Surrogate-model predictions

We ran ML-estimated r2SCAN+rVV10 on MoC (11-20)/GaAsO4 (0001) (remark: this method failed a lab check: work of separation) and found that its work of separation is 2.33 J/m².
When DyH2 (110)/CdP2 (100) is calculated with ML-estimated r2SCAN+rVV10 (remark: this method failed a lab check: work of separation), the work of separation is 1.2 J/m².
When K3Bi (0001)/InF3 (0001) is calculated with ML-estimated r2SCAN+rVV10, the work of separation is 1.17 J/m².
When Nb2Se (001)/Ni2Si (101) is calculated with ML-estimated r2SCAN+rVV10, the work of separation is 1.99 J/m².
We ran ML-estimated r2SCAN+rVV10 on fcc Co (100)/Rh2P (100) and found that its work of separation is 4.42 J/m².
We ran ML-estimated r2SCAN+rVV10 on Co2MnSi (111)/ZrRu (111) and found that its work of separation is 4.39 J/m².
We ran ML-estimated r2SCAN+rVV10 on BaBr2 (001)/As2O5 (101) and found that its work of separation is 0.71 J/m².
We ran ML-estimated r2SCAN+rVV10 on tetragonal zirconia-type HfO2 (101) with a Ca (001) overlayer (remark: this method failed a lab check: a work of adhesion's change between two substrates) and found that its work of separation is 1.24 J/m².
When TbHg (100)/YAlO3 (001) is calculated with ML-estimated r2SCAN+rVV10 (remark: this method failed a lab check: work of separation), the work of separation is 1.85 J/m².
When NiB (110)/Zn2V2O7 (110) is calculated with ML-estimated r2SCAN+rVV10 (remark: this method failed a lab check: work of separation), the work of separation is 1.42 J/m².
We ran ML-estimated r2SCAN+rVV10 on WS2 (0001)/Y6WO12 (11-20) and found that its work of separation is 0.43 J/m².
When Sb2Te2Se (0001)/RbN3 (100) is calculated with ML-estimated r2SCAN+rVV10, the work of separation is 0.24 J/m².
When NaTaO3 (001) with a Zn (0001) overlayer is calculated with ML-estimated r2SCAN+rVV10 (remark: this method failed a lab check: a work of adhesion's change between two substrates), the work of separation is 0.56 J/m².
We ran ML-estimated r2SCAN+rVV10 on Be (0001)/Bi4O7 (010) (remark: this method failed a lab check: work of separation) and found that its work of separation is 1.04 J/m².
When LaGa2 (0001)/Ta5N6 (0001) is calculated with ML-estimated r2SCAN+rVV10, the work of separation is 2.17 J/m².
We ran ML-estimated r2SCAN+rVV10 on Mo3B2 (201)/Ag2F (01-11) and found that its work of separation is 2.43 J/m².